| formula | symmetry | case | theory | remark | result |
|---|---|---|---|---|---|
| c-BN(001) with a Mo8P5 overlayer | - | - | ML-r2SCAN with HSE06 band edges | this method failed a lab check | Schottky barrier height for electrons 3.3 eV |
| Al3VO7 | R3 | - | ML-r2SCAN | - | average electron effective mass 11 m_e |
| NiAl2TiO6 | R3 | - | ML-r2SCAN+U | - | heat of formation -2.9 eV/atom |
| BiHgF | P4/nmm | (111) surface | ML-r2SCAN | - | WF 4.0 eV |
| CsPd2Si2(103) surface | I4/mmm | - | ML-r2SCAN | - | WF 3.1 eV |
| CuY2 | Fm-3m | - | ML-r2SCAN | - | plasma frequency 3.2 eV |
| Na3In(PS4)2 | C2/m | - | ML-r2SCAN | - | valence-band hole effective mass 1.5 m_e |
| amorphous TiO2 on monolayer MoSe2 | - | - | ML-r2SCAN with hybrid band edges | a learned potential made the glass; this method failed a lab check | conduction band step from the semiconductor to the insulator 0.0 eV |
| MgAu2 | I4/mmm | (101) surface | ML-r2SCAN | - | surface formation energy 1.1 J/m2 |
| Ir6GeSb | P4/mmm | - | ML-r2SCAN | - | plasma frequency 3.3 eV |
| a-Ta26.7Ti8O30.7N34.6 | - | - | ML-r2SCAN+rVV10 | a learned potential made the glass | formation energy E_f -2.2 eV/atom |
| Mg3InC | Pm-3m | - | ML-r2SCAN, quasi-harmonic to first order | - | r2SCAN-calculated average linear thermal expansivity at room temperature 14 ×10⁻⁶ K⁻¹ |